# Values estimated by a neural network for known or invented materials (not calculations)

Cu$_{2}$CdGeTeS$_{3}$ (No. 8), at 300 K by ML-DFT (r2SCAN) → phonon thermal conductivity of the isotopically pure crystal 3.7 W/m-K
PrMg$_{2}$(100)/Ca$_{4}$Sb$_{2}$O(001) interface by ML-r2SCAN+rVV10 with HSE06 band edges (remark: this method failed a lab check; 4f levels left out) → n-type SBH 0.21 eV
PLaO$_{4}$ (No. 13) by ML-DFT (r2SCAN) → m$_{e}$* 9.2 m₀
Sr4Zr2Cr2S3O9 (P21/c) by ML-hybrid DFT (HSE06) → ε$_{∞}$ 5.16
Mg$_{3}$NbO$_{5}$(112) slab (No. 12), from the bulk band edges by ML-hybrid DFT (HSE06) → valence band maximum below the vacuum level 3.77 eV
bcc Cr, single zirconium impurity atom by ML-DFT (r2SCAN) → heat of solution ΔH$_{sol}$ from the pure element 1.79 eV
Sr$_{5}$Zn$_{9}$Sn$_{2}$O$_{16}$ (No. 31) by ML-DFT (r2SCAN) → static ε$_{r}$ 13.2
Co$_{2}$CuGe$_{2}$ (No. 51) by ML-DFT (r2SCAN) → bulk elastic modulus 171 GPa
SiS$_{2}$ (No. 14), Se$_\text{Si}$ by ML-hybrid DFT (HSE06) (remark: further charges may be stable) → ε(+/0) − E$_{v}$ 1.05 eV
ZrPdCuMg (No. 216) by ML-DFT (r2SCAN) → Drude plasma frequency 4.94 eV
Zr$_{5}$Sc$_{3}$Mn$_{2}$BeFe (No. 139) by ML-DFT (r2SCAN) (remark: without LO-TO splitting) → highest optical phonon frequency at Γ 355 cm^-1
SnF$_{5}$ (No. 87) by ML-r2SCAN+rVV10 → m$_{e}$* 3.0 m₀
amorphous Si$_{0.45}$Mg$_{0.3}$Al$_{0.25}$O$_{1.575}$ by ML-r2SCAN+rVV10 (remark: a learned potential made the glass) → energy of formation -3.04 eV atom⁻¹
CdZn$_{2}$Se$_{3}$ (No. 43), Se$_\text{i}$ by ML-r2SCAN with HSE06 band edges (remark: further charges may be stable) → ε(+/0) − E$_{v}$ 0.36 eV
Be$_{2}$Si$_{2}$P$_{3}$H$_{8}$ (No. 2) by ML-DFT (r2SCAN) → bulk elastic modulus 12.5 GPa
YMg$_{2}$Rh$_{6}$ (No. 191) by ML-DFT (r2SCAN) → Drude plasma frequency 4.20 eV